Formula & Functional & Remark & Work of separation W$_{sep}$ without relaxation [J/m^2] \\
\hline
crystalline Ta3MgC4 on amorphous HfSiO4 & ML-r2SCAN & a learned potential made the glass & 1.27 \\
largely disordered Mg$_{3}$Ag/HfSiO$_{4}$ interface & ML-r2SCAN & a learned potential made the glass & 1.74 \\
Y$_{3}$Sc/HfSiO$_{4}$ interface, with 2 interfacial O atoms per nm² & ML-r2SCAN & a learned potential made the glass & 3.36 \\
Ti3Nb on amorphous ZrO2 with 7 O/nm² between them & ML-r2SCAN & a learned potential made the glass & 3.56 \\